Machine-learning estimates, not calculations

According to ML-HSE06, S replacing O next to Zr replacing Hf (S_O–Zr_Hf) in polar orthorhombic HfO2 (Pca21) (remark: shallow levels aren't counted) has a transition level below conduction band (+6/+4) of 5.13 eV.
At the ML-predicted HSE06 level, Mg on Sn's site next to Zr on Sn's site in rutile SnO2 (P42/mnm) (remark: shallow levels aren't counted) shows a transition level below conduction band (0/-1) of 1.82 eV.
At the ML-estimated HSE06 level, Hf replacing Be next to In replacing Be (Hf_Be–In_Be) in wurtzite BeO (P63mc) (remark: shallow levels aren't counted) shows a transition level below conduction band (+1/0) of 2.54 eV.
According to surrogate HSE06, Re on In's site next to Zr on In's site in bixbyite In2O3 (Ia-3) (remark: shallow levels aren't counted) has a transition level below conduction band (+4/+3) of 1.02 eV.
At the estimated HSE06 level, C replacing Si next to vanadium replacing Si in zincblende Si0.5Ge0.5 (an ordered alloy) (remark: shallow levels aren't counted) shows a transition level below conduction band (0/-1) of 0.48 eV.
At the ML-predicted HSE06 level, Ba on Ge's site next to interstitial Li in diamond-cubic Ge (Fd-3m) (remark: shallow levels aren't counted) shows a transition level below conduction band (0/-1) of 0.33 eV.
At the surrogate HSE06 level, Se on O's site next to interstitial Ni in hexagonal La2O3 (P-3m1) (remark: shallow levels aren't counted) shows a transition level below conduction band (+6/+4) of 4.72 eV.
At the surrogate HSE06 level, substitutional Ge next to a Ni interstitial defect (Ge_C–Ni_i) in diamond (C) (remark: shallow levels aren't counted) shows a transition level below conduction band (+1/0) of 3.17 eV.
At the estimated HSE06 level, Hf replacing Y next to Zn replacing Y (Hf_Y–Zn_Y) in C-type Y2O3 (remark: shallow levels aren't counted) shows a transition level below conduction band (0/-2) of 0.49 eV.
At the surrogate HSE06 level, B replacing Ge next to Li replacing Ge (B_Ge–Li_Ge) in rutile GeO2 (P42/mnm) (remark: shallow levels aren't counted) shows a transition level below conduction band (-1/-2) of 2.36 eV.
According to ML-HSE06, P replacing Si next to Se replacing N (P_Si–Se_N) in beta-Si3N4 (remark: shallow levels aren't counted) has a transition level below conduction band (0/-2) of 1.34 eV.
According to ML-HSE06, Sr replacing Zr next to a vacancy on the Hf sublattice (Sr_Zr–V_Hf) in ordered Hf0.5Zr0.5O2 (Pc) (an ordered alloy) (remark: shallow levels aren't counted) has a transition level below conduction band (-4/-6) of 3.07 eV.
At the ML-estimated HSE06 level, a vacancy on the La sublattice next to a Cu interstitial defect (V_La–Cu_i) in rhombohedral LaAlO3 (remark: shallow levels aren't counted) shows a transition level below conduction band (+1/0) of 4.92 eV.
According to ML-estimated HSE06, Ge replacing Ga next to an O interstitial defect (Ge_Ga–O_i) in wurtzite GaN (remark: shallow levels aren't counted) has a transition level below conduction band (+1/-1) of 1.01 eV.
According to ML-estimated HSE06, Mn replacing Hf next to Y replacing Hf (Mn_Hf–Y_Hf) in HfSiO4 (I41/amd) (remark: shallow levels aren't counted) has a transition level below conduction band (-1/-2) of 4.36 eV.
According to ML-predicted HSE06, S replacing O next to a Cr interstitial defect (S_O–Cr_i) in corundum (Al2O3) (remark: shallow levels aren't counted) has a transition level below conduction band (+1/0) of 2.83 eV.